Source of all values: a machine-learned model estimating the named method's output, not calculations or measurements. Some random noise has been added.

With exchange and correlation described by ML-predicted r2SCAN, the relaxed separation energy per unit area for Cr(110) on Co2Si-type Ni2Si(100) with an amount of P equivalent to 0.22 ML where the two meet (remark: not checked against measurements) is 2.7 J/m2.
ML-predicted r2SCAN+rVV10 predicts the work of separation (relaxed separated slabs minus the joined interface, per unit area, with the impurity on its preferred side) for the CuPd(110)/RuO2(100) (rutile structure) stack with 3.1e14 atoms/cm² of Al between the layers (remark: this method has passed no lab check, and failed one on pairs that react) to be 1.7 J/m².
ML-predicted r2SCAN predicts the interfacial work of separation for Cu(111) in contact with orthorhombic perovskite-type NaTaO3(010) across an interface containing H at 11.1 atoms per nm² (remark: not checked against measurements) to be 0.2 J/m2.
With ML-predicted r2SCAN+rVV10, the relaxed separation energy per unit area for Mo2C(111) (ζ-Fe2N structure) covered first with 12.2 atoms/nm² of Cl and then with Cu(001) (remark: this method has passed no lab check, and failed one on pairs that react) is about 1.7 J/m2.
Estimated work of separation (relaxed separated slabs minus the joined interface, per unit area, with the impurity on its preferred side) for an interface holding 0.47 ML of B between Au(111) and FeSi-type RhSi(001) (remark: this method has passed no lab check, and failed one on pairs that react) (ML-predicted r2SCAN+rVV10): about 2.32 J/m².
In this work, the impurity-modified work of separation for Ti(0001) on YF3(001) (β-YF3 structure) with an amount of O equivalent to 0.58 ML trapped beneath the film (remark: this method failed a lab check: a work of adhesion's change between two substrates) at the ML-predicted r2SCAN+rVV10 level is about 1.3 J/m².
For Ba(110)/Ta2Si(112) (CuAl2 structure) with B at 7.6 atoms per nm² between film and substrate (remark: this method has passed no lab check, and failed one on pairs that react), the work of separation at the ML-predicted r2SCAN+rVV10 level of theory is 2.3 J/m2.
The value we adopt for the ML-predicted r2SCAN+rVV10 relaxed separation work of the Cd(0001)/HfC(001) (rock salt structure) interface with Al at a dose of 1.2e15 cm^-2 (remark: this method has passed no lab check, and failed one on pairs that react) is 1.23 J/m².
Property: relaxed work of adhesion; system: Ca(001) deposited over S at 1.33 monolayer coverage on Hf-ended HfB2(0001) (aluminium diboride structure) (remark: not checked against measurements); ML-predicted r2SCAN value: 1.9 J/m².
For reference, the ML-predicted r2SCAN work of adhesion (energy per area to part the interface into relaxed surfaces, leaving the impurity where the energy is lower) for a film of Co(0001) on corundum-type In2O3(01-12) with an amount of Cl equivalent to 1/3 ML at the interface (remark: not checked against measurements) is about 0.1 J/m2.
For Ir(111) on Ru-ended RuSi(111) (caesium chloride structure) with an amount of S equivalent to 0.86 ML trapped beneath the film (remark: this method has passed no lab check, and failed one on pairs that react), the interfacial work of separation (both surfaces relaxed, impurity retained by the one that binds it more strongly) expected from ML-predicted r2SCAN+rVV10 is 2.28 J/m².
